ML estimates for possibly hypothetical materials (not simulated directly)

ML-r²SCAN+rVV10 gives double-layer AlGeTe (remark: this method failed a lab check) a work of separation of 0.24 J/m².
ML-r²SCAN+rVV10 predicts that double-layer TaSe2 (remark: this method failed a lab check) has a work of separation of 0.36 J/m².
ML-r²SCAN+rVV10 gives double-layer TiScTe (remark: this method failed a lab check) a work of separation of 0.42 J/m².
ML-r²SCAN+rVV10 predicts that bilayer Ta2O5 (remark: this method failed a lab check) has a work of separation of 0.43 J/m².
ML-r²SCAN+rVV10 gives bilayer ZrSe (remark: this method failed a lab check) a work of separation of 0.48 J/m².
ML-r²SCAN+rVV10 predicts that double-layer Sr2CuO2Br2 (remark: this method failed a lab check) has a work of separation of 0.30 J/m².
ML-r²SCAN+rVV10 gives two-layer bismuth (remark: this method failed a lab check) a work of separation of 0.37 J/m².
ML-r²SCAN+rVV10 gives bilayer FeMnTe4 (remark: this method failed a lab check) a work of separation of 0.42 J/m².
ML-r²SCAN+rVV10 gives double-layer InOBr (remark: this method failed a lab check) a work of separation of 0.21 J/m².
ML-r²SCAN+rVV10 gives double-layer Nb2NiS6 (remark: this method failed a lab check) a work of separation of 0.34 J/m².
ML-r²SCAN+rVV10 predicts that double-layer Mn2Te3 (remark: this method failed a lab check) has a work of separation of 0.47 J/m².
ML-r²SCAN+rVV10 gives bilayer Ni2AgTe4 (remark: this method failed a lab check) a work of separation of 0.57 J/m².
ML-r²SCAN+rVV10 predicts that bilayer InTeI (remark: this method failed a lab check) has a work of separation of 0.20 J/m².
ML-r²SCAN+rVV10 predicts that double-layer NbTe4Br (remark: this method failed a lab check) has a work of separation of 0.29 J/m².
ML-r²SCAN+rVV10 predicts that double-layer PbP2Te4 (remark: this method failed a lab check) has a work of separation of 0.33 J/m².
ML-r²SCAN+rVV10 gives double-layer AlCoSe3 (remark: this method failed a lab check) a work of separation of 0.30 J/m².